# Approximate values from a learned model for real and hypothetical materials (not simulated directly)

When Cu5NiSc6O13 (Amm2) (calculated at 300 K) is calculated with ML-r2SCAN+U, the isotopically pure lattice thermal conductivity is 9.5 W/mK.

We ran ML-r2SCAN+U on AlYO4 (Cmmm) (at 300 K) and found that its isotopically pure lattice thermal conductivity is 13.1 W/mK.

When Li2W4O8I3Br7 (P-1) is calculated with ML-r2SCAN+rVV10, the average lattice thermal conductivity κ_L at 300 K without isotope scattering (Boltzmann transport equation, r2SCAN) is 2.28 W/mK.

When NaNdO2 (I4_1/amd) (calculated at 300 K) is calculated with ML-r2SCAN meta-GGA, the isotopically pure lattice thermal conductivity is 5.1 W/mK.

We ran ML-r2SCAN meta-GGA on PbBeF4 (Pa-3) (calculated at 300 K) and found that its isotopically pure lattice thermal conductivity is 0.90 W/mK.

When Cu2CdGeTe3Se (Cm) is calculated with ML-r2SCAN meta-GGA, the average lattice thermal conductivity κ_L at 300 K without isotope scattering (Boltzmann transport equation, r2SCAN) is 4.2 W/mK.

We ran ML-r2SCAN meta-GGA on AcAl2N3 (Cmc2_1) (temperature: 300) and found that its average lattice thermal conductivity κ_L at 300 K without isotope scattering (Boltzmann transport equation, r2SCAN) is 10.7 W/mK.

We ran ML-r2SCAN meta-GGA on AlGaCu2Se3S (Cm) and found that its average lattice thermal conductivity κ_L at 300 K without isotope scattering (Boltzmann transport equation, r2SCAN) is 6.7 W/mK.

We ran ML-r2SCAN meta-GGA on Be2Lu2O5 (Cm) (temperature: 300) and found that its average lattice thermal conductivity κ_L at 300 K without isotope scattering (Boltzmann transport equation, r2SCAN) is 5.2 W/mK.

We ran ML-r2SCAN+rVV10 on SmS2 (Immm) (calculated at 300 K) and found that its isotopically pure lattice thermal conductivity is 6.2 W/mK.

When PtI2 (R-3) is calculated with ML-r2SCAN+rVV10, the average lattice thermal conductivity κ_L at 300 K without isotope scattering (Boltzmann transport equation, r2SCAN) is 0.77 W/mK.

We ran ML-r2SCAN meta-GGA on BaZnGa2Cl10 (Cm) and found that its average lattice thermal conductivity κ_L at 300 K without isotope scattering (Boltzmann transport equation, r2SCAN) is 0.36 W/mK.